# Surrogate-model predictions for real and hypothetical materials

Task: estimate the ML-r2SCAN+U result for the (201) Ba₂ZnO₂Cl₂ surface (Cmce) (from the bulk band edges).
Answer: IP 4.68 eV

Task: estimate the ML-r²SCAN result for ZrTi on amorphous Al2O3 (remark: a learned potential made the glass).
Answer: work of separation with slabs frozen at the interface geometry 3.97 J/m2

Task: estimate the ML-r2SCAN+rVV10 with HSE06 band edges result for N replacing Se in SrLaAgSe₂S (Cmcm) (remark: further charges may be stable).
Answer: ε(-1/0) − Ev 0.55 eV

Task: estimate the ML-r2SCAN+rVV10 with HSE06 band edges result for the cubic perovskite-structured potassium magnesium fluoride (110)–CuPd(110) interface.
Answer: Ec − EF at the interface 3.88 eV

Q: What does ML-r²SCAN give for Nb₂Yb(AlO₃)₂ (P4₂nm)?
A: The formation energy per atom is -2.90 eV atom⁻¹.

Q: What does ML-HSE give for the (111) surface of Ra2CdAs2 (Pmm2) (from the bulk band edges)?
A: The IP is 2.92 eV.

Task: estimate the ML-r²SCAN result for Hf₂Pd₃Zn (P3̄m1).
Answer: estimated Eg 0.00 eV

Task: estimate the ML-RPBE result for the (001) Sn₄Se₄Cl surface (I4/m).
Answer: workfunction 4.59 eV

Q: What does ML-r2SCAN+rVV10 give for Bi₂VTe₅ (Imm2)?
A: The estimated Eg is 0.00 eV.

Task: estimate the ML-r²SCAN result for Co₃PtCu₂ (P3̄m1).
Answer: ħω_p 6.17 eV

Task: estimate the ML-r²SCAN result for amorphous Cu44Ni35Si21 (remark: a learned potential made the glass).
Answer: formation energy per atom (E_form) -0.17 eV atom⁻¹

Task: estimate the ML-r2SCAN with HSE06 band edges result for the ScCu/InAlAs₂(110) metal-semiconductor junction (remark: this method failed a lab check).
Answer: Ec − EF at the interface 0.27 eV

Task: estimate the ML-r2SCAN+rVV10 result for bilayer Ni2SbTe2 (remark: this method failed a lab check).
Answer: work of adhesion (Wad) 0.423 J/m2

Q: What does ML-r²SCAN give for Ba₃SrNb₂O₉ (P6₃/m)?
A: The electronic dielectric constant is 3.82.

Q: What does ML-r2SCAN+rVV10 give for the zirconia(101) (tetragonal zirconia type)–rhodium(001) interface (remark: this method failed a lab check)?
A: The separation work is 1.71 J/m2.

Q: What does ML-r2SCAN+rVV10 give for the ζ-Fe2N-structured ditungsten carbide (101)–cerium(001) interface (remark: this method failed a lab check)?
A: The separation work is 3.90 J/m2.

Q: What does an ML model of the study of a defect (r2SCAN, against HSE06's band edges) give for the Zn interstitial in hafnium silicate (HfSiO₄) (I4₁/a) (remark: further charges may be stable)?
A: The energy of formation of the defect with the Fermi energy at the gap centre, in the growth limit that favours it is 4.37 eV.

Q: What does ML-r²SCAN give for the (110) C₈H₄N₂ surface (P2₁/c)?
A: The nitrogen adsorption energy calculated with the r²SCAN functional is 2.00 eV.

Q: What does ML-HSE06 + SOC give for the In₀.₉₃₇₅Ga₀.₀₆₂₅As/InAs₀.₆₈₇₅P₀.₃₁₂₅ heterojunction on In₀.₉₃₇₅Ga₀.₀₆₂₅P(001) (remark: this method failed a lab check)?
A: The valence band lineup (first layer measured from the second layer) is 0.15 eV.

Task: estimate the ML-HSE result for Nd₄Cu₃Re₃Si₅Sn₅ (Cm) (remark: 4f levels left out).
Answer: estimated Eg 0.00 eV

Q: What does ML-r²SCAN give for amorphous Mg₁₃As₆Te₈₁ (remark: a learned potential made the glass)?
A: The DC dielectric constant is 30.7.

Task: estimate the ML-r2SCAN+rVV10 with HSE06 band edges result for the cubic ScPd₃(100)/orthorhombic barium magnesium fluoride (010) contact (remark: this method failed a lab check).
Answer: Ec − EF at the interface 2.11 eV

Task: estimate the ML-r2SCAN+rVV10 result for amorphous Sb₅Si₉₁S₄ (remark: a learned potential made the glass).
Answer: formation energy per atom (E_form) 0.17 eV atom⁻¹

Task: estimate the ML-DD-r2SCANH with spin-orbit coupling result for Pr3Ta2Bi2O3F19 (P-1) (remark: 4f levels left out).
Answer: estimated Eg 8.10 eV

Q: What does ML-r2SCAN+rVV10 give for Y4GeScS2 (P2/m)?
A: The estimated Eg is 0.00 eV.

Q: What does ML-r2SCAN, quasi-harmonic to first order give for LiTa₃B₈ (P6/mmm)?
A: The r²SCAN orientation-averaged coefficient of linear thermal expansion at room temperature is 6.4 ppm/°C.

Task: estimate the ML-r2SCAN+rVV10 result for trigonal IrGe₄(0001) on Ca₃As₂O₈(0001) [R3̄m] (remark: this method failed a lab check).
Answer: ideal work of separation (W_sep) 0.82 J/m2

Task: estimate the ML-HSE06 + SOC result for In0.375Ga0.625P/In0.75Ga0.25P0.625Sb0.375 on InP(001) (remark: this method failed a lab check).
Answer: valence band lineup (first layer measured from the second layer) -0.51 eV

Task: estimate the ML-r²SCAN result for the (100) Zn₂AlO₂N surface (Cmc2₁) (from the bulk band edges).
Answer: IP 5.92 eV

Q: What does ML-r2SCAN+rVV10 with HSE06 band edges give for the fluorite-structured barium fluoride (111)–tantalum(110) interface?
A: The Ec − EF at the interface is 2.36 eV.

Q: What does ML-r2SCAN+rVV10 give for the (101) Tl₃Al₅Sb₈ surface (P4̄)?
A: The surface energy is 0.64 J/m2.

Q: What does ML-r2SCAN+rVV10 with HSE06 band edges give for the cubic YNi₂(110)/tetragonal BaZrN₂(001) contact (remark: this method failed a lab check)?
A: The Ec − EF at the interface is 0.06 eV.